These calculated values have been blurred a little, so none is exact

Crystal; System; Theory; Remark; +2/+1 ionization level above the VBM [eV]
polar orthorhombic HfO2; complex of F on the O site and an extra, interstitial O atom; approximate HSE06; "the host may rearrange around F_O–O_i(+2); the host may rearrange around F_O–O_i(+1)"; 0.33